# Neural-network predictions for real and hypothetical materials (not simulated directly)

ML-DFT-r2SCAN gives Ta5Ge(100) surface (space group No. 11) a work function of 4.3 eV.
ML-r2SCAN+rVV10 predicts that PtSnO(100) surface (space group No. 4) has a work function of 4.9 eV.
ML-DFT-r2SCAN gives Nb2RhFe2 (space group No. 10) a bulk modulus B0 of 183 GPa.
ML-r2SCAN+rVV10 predicts that Rb3Bi2ScSe6 (space group No. 12) has an average electron effective mass of 0.6 m_0.
ML-DFT-HSE06 gives LaScGe2Cl7F7 (space group No. 146) a predicted electronic band gap of 5.5 eV.
ML-DFT-r2SCAN predicts that Be7InGaMo7O31(110) surface (space group No. 223) has an ionization potential (IP) of 8.2 eV.
ML-r2SCAN+rVV10 predicts that Li5SiP3 (space group No. 9) has an αV/3 at 300 K of 22 ×10⁻⁶ K⁻¹.
ML-DFT-r2SCAN predicts that largely disordered LaRe on amorphous ZrO2 (remark: a learned potential made the glass; this method failed a lab check) has an effective work function (EWF) of 3.5 eV.
ML-DFT-r2SCAN predicts that SrCaTaInO6 (space group No. 225) has a modulus of elasticity in shear of 86 GPa.
ML-DFT-PBEsol gives Ti6Si2O (space group P-62m) a modulus of elasticity in shear of 94 GPa.
ML-r2SCAN+U and HSE06 predicts that Fe8SiO12 (space group P21/m) has a static dielectric constant of 16.
ML-DFT-r2SCAN predicts that Ca2Mg4GaAg5 (space group No. 81) has a predicted electronic band gap of 0.0 eV.